Values estimated by a neural network for possibly hypothetical materials (not simulated directly)

KTa0.5Sb0.5O3/NaSbO3 heterojunction on YSc0.25In0.75O3(001) / an ML model of a dielectric-dependent hybrid + spin-orbit coupling (remark: this method failed a lab check) / CBO (second layer relative to the first layer): -2.2 eV
bilayer of NbOsTe4 / ML-r2SCAN+rVV10 (remark: this method failed a lab check) / work of adhesion: 0.37 J/m2
Ba2Mo3PtN4 (space group R3) / ML-r2SCAN+rVV10 / enthalpy of formation: -0.8 eV/atom
tetragonal Ba2NpSe2S2 (space group I4/mmm), (001) face / ML-r2SCAN+rVV10 / specific surface energy: 0.4 J/m2
amorphous Si56Ta23Al21 oxide / an ML model of a learned potential / density ρ: 3.4 g cm⁻³
BaSn2O3 (space group C2/c), Mn on Sn's site, in the growth that favours it most / ML-r2SCAN with HSE06 band edges (remark: further charges may be stable) / energy of defect formation with the Fermi level at the gap centre: 0.9 eV
Na3Li3Zn3Bi4O16 (space group Pnma) / ML-r²SCAN / static relative permittivity: 15
amorphous SiO2/HfO2 with an oxide layer of 50% Mo and 50% Pr / ML-r²SCAN (remark: a learned potential made the glass; this method failed a lab check; the HfO2 is largely crystalline) / Vth change: -0.40 V
tetragonal KInS2 (space group P-4m2) / ML-r2SCAN+rVV10 (remark: without LO-TO splitting) / maximum zone-center phonon frequency (no LO-TO splitting): 319 cm⁻¹
tetragonal YbGaInSe2S2 (space group P4) / ML-r²SCAN / modulus of rigidity (G): 25 GPa
monoclinic Si2O3(OH)2 (space group C2) / ML-r2SCAN+rVV10 / B_0: 34 GPa
Sb2Se3 (100)/KGa3 (110) heterointerface / ML-r2SCAN+rVV10 with HSE06 band edges / VBO (film relative to the substrate): -1.2 eV
tetragonal CaLaPt (space group P4/mmm) / ML-r²SCAN / B_0: 48 GPa
orthorhombic YWN2 (space group Pnma) / ML-r²SCAN / modulus of rigidity (G): 159 GPa
Al0.125Ga0.875As/In0.375Al0.625As0.875Sb0.125 heterojunction on GaAs(001) / ML-HSE06 + spin-orbit coupling (remark: this method failed a lab check) / CBO (second layer relative to the first layer): 0.1 eV
amorphous Al24.6Sr10.7Si5.7O59 / ML-r²SCAN (remark: a learned potential made the glass) / ΔE_form: -3.2 eV/atom
antimonene monolayer/Re (0001) interface / ML-r2SCAN+rVV10 with HSE06 band edges (remark: this method failed a lab check) / n-type barrier height: 0.8 eV
MgSe0.625Te0.375/Hg0.25Zn0.25Cd0.5Te heterojunction on GaSb(110) / ML-HSE06 + spin-orbit coupling (remark: this method failed a lab check) / VBO (first layer relative to the second layer): -1.4 eV
monoclinic Gd5Lu3O12 (space group C2/c) / ML-r²SCAN / B_0: 146 GPa
rhombohedral ZnWSiN4 (space group R-3), interstitial silicon diffusion, ion charge: 2, path: the easiest / ML-r2SCAN on a learned potential's paths / migration barrier: 1.4 eV
Hf2Pd/Ga2AsP (001) metal-semiconductor junction / ML-r²SCAN / areal energy density of the interface: 0.2 J/m2
triclinic Fe6Pt5Pd (space group P-1) / ML-r²SCAN / plasma frequency ω_p: 5.3 eV
Fe3Ca on a SiO2 substrate / ML-r²SCAN (remark: a learned potential made the glass) / work of separation W_sep without relaxation: 2.1 J/m2
Hf2Au/ZnO (10-10) metal-semiconductor junction / ML-r2SCAN with HSE06 band edges (remark: this method failed a lab check) / n-type barrier height: -0.3 eV
BaGeF6 (01-12)/K3OI (100) interface / ML-r2SCAN+rVV10 (remark: this method failed a lab check) / interfacial work of separation: 0.8 J/m2
4H-SiC with a B0.6Sr0.4O1.3 overlayer / ML-r2SCAN with hybrid band edges (remark: a learned potential made the glass; this method failed a lab check) / conduction band offset (insulator minus the semiconductor): 1.1 eV
Tl in Ta at 450 K / ML-r²SCAN / Gibbs free energy of grain boundary segregation: -0.5 eV
CoAl/ZnS (110) metal-semiconductor junction / ML-r²SCAN / areal energy density of the interface: 1.2 J/m2
Li3AlF6 (space group C2/c) / ML-r²SCAN / r2SCAN electronic dielectric constant: 1.9
amorphous Si87Al13 oxynitride with 62% N / ML-r2SCAN+rVV10 (remark: a learned potential made the glass) / per-atom formation energy: -1.7 eV/atom
amorphous La20.4Al14.9Ti2.7Si1.2O60.8 / an ML model of a learned potential / density ρ: 4.9 g cm⁻³
Rb2Mg5Si3Ag8Se4S12 (space group I-42m) / ML-r2SCAN+rVV10 (remark: without LO-TO splitting) / maximum zone-center phonon frequency (no LO-TO splitting): 516 cm⁻¹